Task: estimate the ML-DFT-r2SCAN result for TiWCo intermetallic (Cmcm, #63).
Answer: ε″ (interband, 0.5 eV) 55

Task: estimate the ML-r2SCAN+U shifted to the HSE06 gap result for RbCeCu2F8 (I422).
Answer: limiting efficiency of a 0.5-micrometre-thick solar cell based on the direct absorption spectrum 8.2 %